Within ML-r2SCAN+rVV10, Co (0001) on top of Sn-terminated SrSnO3 (010) (orthorhombic perovskite structure) (remark: this method failed a lab check) is found to have a work of separation of 2.0 J m⁻².
The (10-10) surface of Pd3B [P6322] was studied in ML-DFT (r2SCAN), where its work function φ equals 4.7 eV.